Estimated by a model fitted to DFT

When the Be interstitial adjacent to O substituting for Ge in alpha-Ge is calculated with ML-estimated HSE06, the complex binding energy with E_F at the conduction band's bottom is 2.04 eV.

When an extra, interstitial C atom beside S substituting for O in alpha-Al2O3 [R-3c] is calculated with ML-predicted HSE06, the stabilization energy of the pair in S_O(+2) + C_i(+4) → S_O–C_i(+6) is -1.7 eV.

When Si on O's site next to a vacancy of Hf in polar orthorhombic HfO2 is calculated with estimated HSE06, the charge-conserving binding energy for Si_O(+2) + v_Hf(-4) → Si_O–v_Hf(-2) is 4.15 eV.

We ran ML-predicted HSE06 on a Nb_C substitution next to P replacing a C atom in 3C-SiC and found that its reaction energy gain for Nb_C(+1) + P_C(+1) → Nb_C–P_C(+2) is -0.39 eV.

We ran ML-predicted HSE06 on a boron atom occupying a silicon site paired with gallium substituting for silicon in silicon and found that its complex binding energy, B_Si(-1) + Ga_Si(-1) + 2 h⁺ → B_Si–Ga_Si(0) is 0.2 eV.

We ran ML-predicted HSE06 on the Ca_Si-In_Si complex in orthorhombic Si2N2O and found that its binding energy (positive if they attract) (Fermi level at the valence band's top) is 0.8 eV.

We ran surrogate HSE06 on Ga on Si's site next to P on O's site in alpha-quartz SiO2 [P3221] and found that its complex binding energy, Ga_Si(+1) + P_O(+3) → Ga_Si–P_O(+4) is 5.92 eV.

When Ag substituting for Ga adjacent to Zn at a site normally held by Ga in wurtzite GaN is calculated with ML-predicted HSE06, the binding energy (positive if they attract) (Ag_Ga(-1) + Zn_Ga(-1) → Ag_Ga–Zn_Ga(-2)) is -0.2 eV.